Approximate values from a learned model for known or invented materials

Calculations on the interface between PtTe2 and c-BN(110) with ML-r²SCAN yield an interfacial energy γ of 3.3 J m⁻².

With ML-r²SCAN, we obtain for the interface between VB and InAlAs2(001) an interfacial energy γ of 2.2 J m⁻².

With ML-r²SCAN, we obtain for NbN on GaAs(001) an interfacial energy γ of 0.6 J m⁻².

With ML-r²SCAN, we obtain for the interface between Y5Si3 and GaN(000-1) an interfacial energy γ of 0.3 J m⁻².

With ML-r²SCAN, we obtain for the interface between RhSb and Cd2SeTe(001) an interfacial energy γ of 0.8 J m⁻².

Calculations on the interface between ScNi2 and ZnO(000-1) with ML-r²SCAN yield an interfacial energy γ of -3.2 J m⁻².

With ML-r²SCAN, we obtain for MoIr on ZnO(0001) an interfacial energy γ of 2.1 J m⁻².

With ML-r²SCAN, we obtain for CuZn on InGaAs2(001) an interfacial energy γ of 0.9 J m⁻².